Rough figures, taken from calculations and perturbed at random

| compound | symmetry | case | theory | result |
|---|---|---|---|---|
| Si | - | C<sub>i</sub>-As<sub>Si</sub> complex | approximate hybrid DFT (HSE06) | association energy (energy released on pairing) for neutral pair from neutral constituents 1.14 eV |
| ferroelectric orthorhombic HfO<sub>2</sub> | - | Y<sub>Hf</sub>-Ta<sub>Hf</sub> complex | approximate hybrid DFT (HSE06) | association energy (energy released on pairing) for Ta<sub>Hf</sub><sup>•</sup> + Y<sub>Hf</sub>′ -> (Ta<sub>Hf</sub>–Y<sub>Hf</sub>)<sup>×</sup> -0.04 eV |
| monoclinic ZrO2 | P21/c | Cl on O's site next to Ta on Zr's site | approximate hybrid DFT (HSE06) | association energy (energy released on pairing) for Cl<sub>O</sub><sup>•</sup> + Ta<sub>Zr</sub><sup>×</sup> -> (Cl<sub>O</sub>–Ta<sub>Zr</sub>)<sup>•</sup> -0.25 eV |
| 4H-SiC | P63mc | Ge on Si's site next to Mg on Si's site | approximate hybrid DFT (HSE06) | association energy (energy released on pairing) for E<sub>F</sub> at the VBM 0.19 eV |
| α-quartz SiO<sub>2</sub> | - | S<sub>O</sub>-Ge<sub>Si</sub> complex | approximate hybrid DFT (HSE06) | association energy (energy released on pairing) for Ge<sub>Si</sub><sup>×</sup> + S<sub>O</sub><sup>•</sup> -> (Ge<sub>Si</sub>–S<sub>O</sub>)<sup>•</sup> 0.59 eV |